Estimates, from a fitted model

Columns: ML-estimated mean atomic volume [Å³]; ML-estimated room-temperature thermal conductivity [W/(m K)]; ML-estimated formation enthalpy [eV/atom]; ML-estimated incompressibility [gigapascals]
MoDyC3O8, 13.9, 3.88, -2.0, 60
Cu2LaSr2SbO8, 13.0, 2.56, -2.4, 116
iridium lithium aluminum silicide Ir0.02Li0.98Al6Si6, 18.8, 9.9, -0.09, 78
silver arsenide Ag3As, 17.7, 20.9, 0.03, 86
ZnH6Sn3INO3, 16.2, 1.09, -0.75, 21.8
SrBe2AlO3F3, 11.0, 3.31, -3.6, 101
AlFePt2O8, 10.2, 10.3, -1.4, 228
YLiK2B2O6, 13.0, 2.00, -2.8, 65
sodium iron sulfide Na7Fe3S15, 23, 1.96, -0.8, 24.3
AgH9C7NCl2 (P-1), 11.5, 1.65, -0.09, 11.9
C8H17ClN2O8Re2, 10.2, 1.74, -0.52, 15.3
H6SbSeC2Br3, 17.5, 0.97, -0.25, 9.5
DyCoIr intermetallic, 16.6, 6.1, -0.53, 170
cesium gadolinium mercury telluride CsGdHgTe3, 37, 0.53, -1.1, 21.0
Mo3GeH, 12.5, 19.0, -0.16, 236
TlRb6Te3Cl19, 30, 0.460, -1.4, 15.6
CCl2, 23, 3.67, -0.19, 8.4
Si10P14H8O10, 16.2, 6.4, -1.1, 20.3
H8Pd0.09P2Mn2.91C6O10, 11.6, 2.22, -1.1, 31.3
KMn2Ru2C4Br2O24, 16.9, 2.28, -1.1, 22.1
YbZn2As2P2, 19.6, 2.58, -0.60, 75
lithium strontium ruthenium oxide LiSr2RuO6, 12.1, 1.98, -2.1, 106
cesium cadmium oxide Cs2CdO2, 24, 1.03, -1.3, 34.0
CrH4C2N3O2, 11.3, 2.81, -0.54, 22.1
CdC2S2N2, 19.3, 2.06, 0.11, 13.5
AlH6C2SeBr3, 17.3, 1.13, -0.48, 8.8
VCo intermetallic, 12.2, 37.2, -0.18, 199
RhPdGeIr5B2, 12.7, 9.8, -0.28, 277
AgGdAsH6O5F (P-1), 10.7, 0.78, -1.5, 47.7
Li3Mo2Br9, 26, 1.21, -1.2, 18.8
Ta3Cu intermetallic, 16.7, 15.5, 0.02, 207
MnGaO4 (P21/c), 11.1, 5.7, -1.8, 114